Output of a DFT surrogate for possibly hypothetical materials (not simulated directly).

ML-DFT-r2SCAN run on AlCa (C2/m) finished: plasma frequency ωp = 3.14 eV
ML-r2SCAN+U run on PdSiF6 (R-3), for T = 300 K finished: lattice thermal conductivity κl in the absence of isotopic disorder = 8.4 W/m·K
ML-DFT-r2SCAN run on LiNbTeO6 (R3), for T = 300 K finished: lattice thermal conductivity κl in the absence of isotopic disorder = 11.4 W/m·K
ML-DFT-r2SCAN run on Li2ZrSi2AuO8 (P32) finished: hole effective mass = 11.4 m_0
ML-r2SCAN+U run on SrNiOsO6 (P6322) finished: bulk elastic modulus = 96 GPa
ML-r2SCAN+rVV10 run on melt-quenched amorphous silicon calcium oxynitride (Ca/(Si+Ca) = 0.21, N/(N+O) = 0.63) (remark: a learned potential made the glass) finished: density (d) = 2.88 g/cm3
ML-DFT-r2SCAN run on Tl2Si3O7 (P-421m) finished: formation energy per atom = -2.47 eV/atom
ML-r2SCAN+rVV10 with HSE06 band edges run on monolayer WSe2 on IrO2(110) (remark: this method failed a lab check) finished: barrier height ΦBn = 1.75 eV
ML-DFT-r2SCAN run on Hf2Ge3Si (Pmma) finished: estimated energy gap = 0.00 eV
ML-HSE06 + SOC run on junction between GaP0.375Sb0.625 and In0.4375Al0.4375Ga0.125As on a (001) Al0.25Ga0.75P substrate (remark: this method failed a lab check) finished: conduction-band offset (In0.4375Al0.4375Ga0.125As minus GaP0.375Sb0.625) = -0.04 eV
ML-r2SCAN+rVV10 with HSE06 band edges run on ML WS2 supported on Ti3C2Cl2 (remark: this method failed a lab check) finished: barrier height ΦBn = 0.83 eV
ML-r2SCAN with HSE06 band edges run on Ge7Si9 (Pm), germanium-site iron (Fe_Ge) (remark: further charges may be stable) finished: (0/-) thermodynamic transition level above the valence band edge = 0.52 eV
ML-DFT-r2SCAN run on Sc (P63/mmc), single nickel impurity atom finished: enthalpy of solution from the pure element = 0.14 eV
ML-r2SCAN+U+rVV10 and HSE06 run on TiTaF7 (I4/mmm) finished: static dielectric constant κ = 7.0
an ML model of a dielectric-dependent hybrid + SOC run on Sr0.5Pb0.5SnO3/CaSnO3 on BiScO3(001) (remark: this method failed a lab check) finished: conduction-band offset (CaSnO3 minus Sr0.5Pb0.5SnO3) = 0.12 eV
ML-r2SCAN, from the Fermi surface run on Cu4Au3Al (P4/mmm) finished: average Drude plasma frequency = 7.41 eV